| compound | space group | system | theory | remark | result |
|---|---|---|---|---|---|
| GaGe$_{4}$ | C2/m | - | ML-DFT (r2SCAN) | - | incompressibility 63 GPa |
| ML WSe$_{2}$/Mo(110) interface | - | - | ML-r2SCAN+rVV10 | - | work of adhesion W$_{adh}$ for rigid separation 1.3 J/m^2 |
| C$_{10}$H$_{14}$N$_{2}$S$_{4}$Se | P2$_{1}$ | - | ML-r2SCAN+rVV10 | - | electron effective mass 5 m₀ |
| BaPt(CN)$_{4}$·4H$_{2}$O | C2/c | - | ML-r2SCAN+rVV10 | - | electron effective mass 0.6 m₀ |
| La$_{0.5}$Bi$_{0.5}$Al$_{0.75}$Sc$_{0.25}$O$_{3}$/NaSbO$_{3}$ interface on SrTiO$_{3}$(001) | - | - | an ML model of a dielectric-dependent hybrid + SOC | this method failed a lab check | conduction band discontinuity ΔE$_{c}$ (positive if higher in NaSbO$_{3}$) -2.0 eV |
| Ga$_{2}$CaSiO$_{6}$ | C2/c | (011) surface plane | ML-r2SCAN+U | - | ionisation energy 6.9 eV |
| NiAlF$_{5}$ | C2/c | - | ML-hybrid DFT (HSE06) | - | electronic contribution to the dielectric constant 2.1 |
| MgSb$_{7}$Pd$_{12}$ | C222$_{1}$ | - | ML-DFT (r2SCAN) | - | G-modulus 29 GPa |
| Sc$_{2}$Y$_{2}$S$_{4}$BrClF$_{2}$ | P$\bar{1}$ | - | ML-r2SCAN+rVV10 | - | electron effective mass 1.5 m₀ |
| RuFeTiSi | F$\bar{4}$3m | - | ML-DFT (r2SCAN) | - | effective mass of a hole (m*$_{h}$) 0.4 m₀ |
| diamond(110) with a ScPd$_{3}$ overlayer | - | - | ML-r2SCAN with HSE06 band edges | this method failed a lab check | n-type Schottky barrier 4.2 eV |
| Cs4Ru(CN)6 | C2/m | Cs on N's site | ML-r2SCAN with HSE06 band edges | further charges may be stable | (0/−) CTL above the VBM 4.1 eV |
| HoTe(100)/ZnAs(100) | - | - | ML-r2SCAN+rVV10 with HSE06 band edges | this method failed a lab check; 4f levels left out | n-type Schottky barrier 0.5 eV |
| Pb(111) on top of B-ended TiB$_{2}$(0001) | - | - | ML-r2SCAN+rVV10 | this method failed a lab check | W$_{sep}$ 2.1 J/m^2 |
| ordered Mg$_{2.5}$Zn$_{0.5}$Ag$_{2}$ | P4/mmm | - | ML-DFT (r2SCAN) | - | estimated energy band gap 0.0 eV |
| Ni3Ge | I4/mmm | (301) surface | ML-r2SCAN+rVV10 | - | surface energy γ 2.2 J/m^2 |
| lanthanum zirconium hafnium oxide glass (Zr/(La+Zr+Hf) = 0.35, Hf/(La+Zr+Hf) = 0.24) | - | - | ML-r2SCAN with HSE06's shift | a learned potential made the glass; this method failed a lab check | estimated Tauc gap energy E$_{T}$ 5.3 eV |
| ZrSr$_{3}$Si$_{2}$O$_{9}$ | P2$_{1}$/c | - | ML-DFT (r2SCAN) | - | static k value 13 |
| Re$_{3}$Y$_{2}$Br | R$\bar{3}$m | (01$\bar{1}$2) surface plane | ML-DFT (r2SCAN) | - | workfunction 3.4 eV |
| ZnMo2O7 | P21 | (001) surface | ML-DFT (r2SCAN) | - | ionisation energy 8.8 eV |
| c-BN(110) with a Pd$_{2}$Ga overlayer | - | - | ML-r2SCAN with HSE06 band edges | this method failed a lab check | n-type Schottky barrier 2.5 eV |
| Ca$_{3}$Zn$_{2}$Ni$_{2}$O$_{5}$Au$_{2}$ | I4/mmm | - | ML-hybrid DFT (HSE06) | - | estimated energy band gap 0.0 eV |
| Zr$_{4}$CuS$_{8}$ | P3m1 | - | ML-hybrid DFT (HSE06) | - | formation energy from the elements -1.6 eV atom⁻¹ |
| Sb-Te-Se glass (26 at.% Te and 21 at.% Se, balance Sb) | - | - | ML-r2SCAN+rVV10 | a learned potential made the glass | mass density (ρ) 5.8 g/cm^3 |